compound	symmetry	method	Poisson's ratio σ
ZnVPd6	P4/mmm	ML-DFT-r2SCAN	0.335
Nd3BeGaS7	P63	ML-DFT-r2SCAN	0.263
Lu2CoZn3	P63/mmc	ML-DFT-r2SCAN	0.277
YMgAlS4	Imma	ML-DFT-r2SCAN	0.295
BaAgF4	C2/c	ML-DFT-r2SCAN	0.345
Co3Ru4Al	C2/m	ML-DFT-r2SCAN	0.288
Y7Sc3Cu4Pd3	C2/m	ML-DFT-r2SCAN	0.355
YZnPt2Al2	P-3m1	ML-DFT-r2SCAN	0.360
Tl2CrOF5	Cmcm	ML-r2SCAN+U	0.330
La2ZrIr4Ge3	P-4m2	ML-DFT-r2SCAN	0.339
Hf2NbIn3Ru3Au7	P-6m2	ML-DFT-r2SCAN	0.366
Ti4CuAu3	P4mm	ML-DFT-r2SCAN	0.310
ScTi2Ge	Cmcm	ML-DFT-r2SCAN	0.245
Sc6PdCu5	Cmmm	ML-DFT-r2SCAN	0.313
Mg3BaO4	I-42m	ML-DFT-r2SCAN	0.313
La2TiTe4Fe3	P-6m2	ML-DFT-r2SCAN	0.279